Properties predicted by machine learning for real and hypothetical materials (not calculations).

With ML-r²SCAN shifted to the HSE06 gap, we obtain for orthorhombic PdSr₂H₄ in Pnma an estimated absorption onset energy minus bandgap of 0.241 eV.